Machine-learning estimates, not calculations

monoclinic HfO2, hafnium–aluminum defect pair (Hf_i–Al_Hf)
functional: estimated HSE06
remark: shallow levels aren't counted
(+/0) donor level above the valence band: 4.92 eV

sapphire (Al2O3), iron–copper defect pair (Fe_i–Cu_i)
functional: ML-predicted HSE06
remark: shallow levels aren't counted
(4+/3+) transition level above the valence band: 2 eV